Machine-learning estimates, not calculations

Formula, Method, Remark, Result
hafnium(0001) grown on LaZn(110), surrogate r²SCAN+rVV10, -, work per unit area to separate the interface into two free surfaces 2.68 J m⁻²
zinc indium selenide (100) grown on potassium tantalate (110), surrogate r²SCAN+rVV10, -, work per unit area to separate the interface into two free surfaces 0.32 J m⁻²
Cu₃Au(111) coating on zinc metatitanate (101̄4) (ilmenite structure), surrogate r²SCAN+rVV10, this method failed a lab check: a work of adhesion's change between two substrates, reversible work per unit area to separate the interface into two free surfaces 0.94 J m⁻²
P6/mmm CoSn(10-10) on C2/c Cu6Sn5(110), surrogate r²SCAN+rVV10, -, work per unit area to separate the interface into two free surfaces 2.76 J m⁻²
LiTl(111) grown on tantalum hemicarbide (0001), surrogate r²SCAN+rVV10, -, work per unit area to separate the interface into two free surfaces 2.56 J m⁻²
aluminum diboride (0001) grown on praseodymium dihydride (111), surrogate r²SCAN+rVV10, -, work per unit area to separate the interface into two free surfaces 2.36 J m⁻²
yttrium monosilicide (111) grown on SrZrN₂(101̄4), surrogate r²SCAN+rVV10, this method failed a lab check: work of separation, work per unit area to separate the interface into two free surfaces 1.14 J m⁻²
dihafnium silicide (101) grown on boron phosphate (100), surrogate r²SCAN+rVV10, this method failed a lab check: work of separation, work per unit area to separate the interface into two free surfaces 0.88 J m⁻²
hafnium ditelluride (0001) grown on Ta₂Se₃(101̄), surrogate r²SCAN+rVV10, -, work per unit area to separate the interface into two free surfaces 0.33 J m⁻²
NdZn(110) grown on FeNi₃(110), surrogate r²SCAN+rVV10, -, work per unit area to separate the interface into two free surfaces 3.66 J m⁻²
PtSb(101̄0) grown on ZrRh₃(100), surrogate r²SCAN+rVV10, -, work per unit area to separate the interface into two free surfaces 2.8 J m⁻²
Pnma Cr3C2(001) on Im-3m Nb(110), surrogate r²SCAN+rVV10, -, work per unit area to separate the interface into two free surfaces 5.25 J m⁻²
Ni₃Ge(100) grown on SrMg(100), surrogate r²SCAN+rVV10, -, work per unit area to separate the interface into two free surfaces 2.97 J m⁻²
beryllium silicon nitride (100) grown on SrMg₂Sb₂(101̄1), surrogate r²SCAN+rVV10, -, work per unit area to separate the interface into two free surfaces 1.18 J m⁻²
diplatinum silicide (100) grown on CuAu(001), surrogate r²SCAN+rVV10, -, work per unit area to separate the interface into two free surfaces 3.45 J m⁻²
lutetium monosulfide (100) grown on manganese sulfide (100), surrogate r²SCAN+rVV10, this method failed a lab check: work of separation, work per unit area to separate the interface into two free surfaces 1.54 J m⁻²
titanium diboride (101̄1) grown on iridium monosilicide (010), surrogate r²SCAN+rVV10, -, work per unit area to separate the interface into two free surfaces 3.67 J m⁻²
indium vanadate (010) grown on silica(110) [I4̄2d], surrogate r²SCAN+rVV10, -, work per unit area to separate the interface into two free surfaces 2.01 J m⁻²
AuSn₄(010) grown on SrNb₄O₆(001), surrogate r²SCAN+rVV10, -, work per unit area to separate the interface into two free surfaces 0.97 J m⁻²
osmium(0001) coating on palladium monosilicide (111) (MnP structure), surrogate r²SCAN+rVV10, "this method has passed no lab check, and failed one on pairs that react", reversible work per unit area to separate the interface into two free surfaces 3.95 J m⁻²
scandium monoselenide (100) grown on Ta₄AlC₃(0001), surrogate r²SCAN+rVV10, -, work per unit area to separate the interface into two free surfaces 2.04 J m⁻²
LaPt₂(110) grown on trigonal silicon nitride (101̄0), surrogate r²SCAN+rVV10, this method failed a lab check: work of separation, work per unit area to separate the interface into two free surfaces 3.34 J m⁻²
nickel monosilicide (111) grown on potassium auride oxide (110), surrogate r²SCAN+rVV10, this method failed a lab check: work of separation, work per unit area to separate the interface into two free surfaces 0.87 J m⁻²
indium fluoride (0001) grown on thorium dioxide (111), surrogate r²SCAN+rVV10, -, work per unit area to separate the interface into two free surfaces 1.11 J m⁻²
strontium disulfide (001) grown on indium phosphide (100), surrogate r²SCAN+rVV10, -, work per unit area to separate the interface into two free surfaces 2.11 J m⁻²
iron platinum (001) grown on tantalum arsenide (101), surrogate r²SCAN+rVV10, -, work per unit area to separate the interface into two free surfaces 4.16 J m⁻²
ErMg(110) grown on dititanium oxide (0001), surrogate r²SCAN+rVV10, -, work per unit area to separate the interface into two free surfaces 3.15 J m⁻²
pentamolybdenum trisilicide (110) grown on bismuth silicon oxide (100), surrogate r²SCAN+rVV10, this method failed a lab check: work of separation, work per unit area to separate the interface into two free surfaces 2.21 J m⁻²
holmium monosulfide (100) grown on tetragonal yttrium disilicide (101), surrogate r²SCAN+rVV10, -, work per unit area to separate the interface into two free surfaces 1.45 J m⁻²
tantalum trisulfide (102̄) grown on Al₅C₃N(0001), surrogate r²SCAN+rVV10, this method failed a lab check: work of separation, work per unit area to separate the interface into two free surfaces 0.37 J m⁻²
strontium fluoride (110) grown on tetragonal lead titanate (210), surrogate r²SCAN+rVV10, -, work per unit area to separate the interface into two free surfaces 1.04 J m⁻²
LaCu₂(101̄1) grown on iridium monosilicide (101), surrogate r²SCAN+rVV10, -, work per unit area to separate the interface into two free surfaces 2.84 J m⁻²